Estimates from a network trained on simulations for materials that may not exist (not calculations).

We ran ML-r²SCAN on silicon strontium aluminum oxynitride glass (Sr/(Si+Sr+Al) = 0.21, Al/(Si+Sr+Al) = 0.14, N/(N+O) = 0.26) (remark: a learned potential made the glass) and found that its formation energy is -2.52 eV/atom.
We ran ML-r²SCAN on amorphous Si80La20 oxynitride with 17% N (remark: a learned potential made the glass) and found that its formation energy is -2.71 eV/atom.
When germanium scandium strontium oxynitride glass (Sc/(Ge+Sc+Sr) = 0.25, Sr/(Ge+Sc+Sr) = 0.23, N/(N+O) = 0.17) is calculated with ML-r²SCAN (remark: a learned potential made the glass), the formation energy is -2.44 eV/atom.
We ran ML-r2SCAN+D3 on Ge0.34As0.17Se0.49 glass (remark: a learned potential made the glass) and found that its formation energy is -0.10 eV/atom.
When magnesium silicon lanthanum oxynitride glass (Si/(Mg+Si+La) = 0.45, La/(Mg+Si+La) = 0.07, N/(N+O) = 0.08) is calculated with ML-r²SCAN (remark: a learned potential made the glass), the formation energy is -2.83 eV/atom.
When Ge0.23Sb0.04S0.73 glass is calculated with ML-r2SCAN+D3 (remark: a learned potential made the glass), the formation energy is -0.19 eV/atom.
We ran ML-r²SCAN on silicon aluminum oxynitride glass (Al/(Si+Al) = 0.08, N/(N+O) = 0.29) (remark: a learned potential made the glass) and found that its formation energy is -2.28 eV/atom.
When scandium silicon oxynitride glass (Si/(Sc+Si) = 0.37, N/(N+O) = 0.24) is calculated with ML-r²SCAN (remark: a learned potential made the glass), the formation energy is -2.88 eV/atom.
We ran ML-r2SCAN+D3 on Si0.08As0.19Sb0.08Te0.09Se0.56 glass (remark: a learned potential made the glass) and found that its formation energy is -0.13 eV/atom.
We ran ML-r²SCAN on silicon yttrium aluminum oxynitride glass (Y/(Si+Y+Al) = 0.34, Al/(Si+Y+Al) = 0.13, N/(N+O) = 0.13) (remark: a learned potential made the glass) and found that its formation energy is -2.99 eV/atom.
We ran ML-r2SCAN+D3 on Si0.06Sb0.08Te0.86 glass (remark: a learned potential made the glass) and found that its formation energy is 0.08 eV/atom.
When aluminum lanthanum oxynitride glass (La/(Al+La) = 0.06, N/(N+O) = 0.4) is calculated with ML-r²SCAN (remark: a learned potential made the glass), the formation energy is -2.35 eV/atom.
When Sb0.12Te0.61Se0.27 glass is calculated with ML-r2SCAN+D3 (remark: a learned potential made the glass), the formation energy is 0.04 eV/atom.
When Si0.37La0.34Al0.2Ta0.09O1.775 glass is calculated with ML-r²SCAN (remark: a learned potential made the glass), the formation energy is -3.28 eV/atom.
When Mg0.78Sc0.14La0.08O1.11 glass is calculated with ML-r²SCAN (remark: a learned potential made the glass), the formation energy is -2.94 eV/atom.
We ran ML-r2SCAN+D3 on amorphous Ge8Sb12Se80 (remark: a learned potential made the glass) and found that its formation energy is -0.04 eV/atom.
We ran ML-r²SCAN on amorphous As73Sc17Ti10 oxynitride with 7% N (remark: a learned potential made the glass) and found that its formation energy is -2.15 eV/atom.
We ran ML-r²SCAN on amorphous Mg54Ta46 oxynitride with 8% N (remark: a learned potential made the glass) and found that its formation energy is -2.77 eV/atom.
When Al0.55Si0.28Sr0.17O1.555 glass is calculated with ML-r²SCAN (remark: a learned potential made the glass), the formation energy is -3.14 eV/atom.
When amorphous Sb66La34 oxide is calculated with ML-r²SCAN (remark: a learned potential made the glass), the formation energy is -2.35 eV/atom.
We ran ML-r²SCAN on Al0.74Sc0.15Mg0.11O1.445 glass (remark: a learned potential made the glass) and found that its formation energy is -3.18 eV/atom.
We ran ML-r²SCAN on amorphous 67MgO-9.9Al2O3-13.2SiO2-9.9TiO2 (mol%) (remark: a learned potential made the glass) and found that its formation energy is -2.96 eV/atom.
We ran ML-r2SCAN+D3 on amorphous Sb14Ge7Te79 (remark: a learned potential made the glass) and found that its formation energy is 0.06 eV/atom.
We ran ML-r²SCAN on Si0.35Al0.25Mg0.22Ta0.18O1.745 glass (remark: a learned potential made the glass) and found that its formation energy is -2.98 eV/atom.
We ran ML-r²SCAN on silicon magnesium oxynitride glass (Mg/(Si+Mg) = 0.11, N/(N+O) = 0.27) (remark: a learned potential made the glass) and found that its formation energy is -2.32 eV/atom.
We ran ML-r²SCAN on amorphous Al49La37Fe14 oxide (remark: a learned potential made the glass) and found that its formation energy is -3.24 eV/atom.
When strontium silicon oxynitride glass (Si/(Sr+Si) = 0.35, N/(N+O) = 0.25) is calculated with ML-r²SCAN (remark: a learned potential made the glass), the formation energy is -2.58 eV/atom.
We ran ML-r²SCAN on silicon strontium tantalum oxynitride glass (Sr/(Si+Sr+Ta) = 0.32, Ta/(Si+Sr+Ta) = 0.28, N/(N+O) = 0.23) (remark: a learned potential made the glass) and found that its formation energy is -2.61 eV/atom.
When Ge–S glass (25 at.% Ge and 75 at.% S) is calculated with ML-r2SCAN+D3 (remark: a learned potential made the glass), the formation energy is -0.19 eV/atom.
When Ga0.25Se0.49S0.26 glass is calculated with ML-r2SCAN+D3 (remark: a learned potential made the glass), the formation energy is -0.33 eV/atom.
We ran ML-r²SCAN on Y0.51Si0.49O1.745 glass (remark: a learned potential made the glass) and found that its formation energy is -3.39 eV/atom.
We ran ML-r2SCAN+D3 on Si0.63Te0.37 glass (remark: a learned potential made the glass) and found that its formation energy is -0.01 eV/atom.